Surrogate-model predictions for materials that may not exist.

ML-HSE06 hybrid DFT gives the (101) surface of Tb2Gd2Te3S3 [Pnma] (from the bulk band edges) (remark: 4f levels left out) an E_vac − E_VBM of 5.54 eV.
ML-r2SCAN meta-GGA gives a (10-1)-oriented surface of gallium platinum oxide (Ga4PtO8) [C2/m] (from the bulk band edges) an E_vac − E_VBM of 7.02 eV.
ML-HSE06 hybrid DFT predicts that the (21-31) surface of Na2Mg(SiO3)2 [R-3] (from the bulk band edges) has an E_vac − E_VBM of 7.13 eV.
ML-HSE06 hybrid DFT gives the (100) surface of Sr2MgTeO6 [C2/m] (from the bulk band edges) an E_vac − E_VBM of 7.20 eV.
ML-HSE06 hybrid DFT gives a (01-12)-oriented surface of magnesium strontium selenide (MgSr2Se3) [P-3m1] (from the bulk band edges) an E_vac − E_VBM of 4.99 eV.
ML-r²SCAN+rVV10 predicts that a (105)-oriented surface of Bi3O2Se3 [I4/mmm] (from the bulk band edges) has an E_vac − E_VBM of 4.75 eV.
ML-r2SCAN meta-GGA predicts that a (110)-oriented surface of GaRuSbO6 [P42nm] (from the bulk band edges) has an E_vac − E_VBM of 6.77 eV.
ML-HSE06 hybrid DFT gives the (001) surface of TlCa2Br5 [I4/mcm] (from the bulk band edges) an E_vac − E_VBM of 6.77 eV.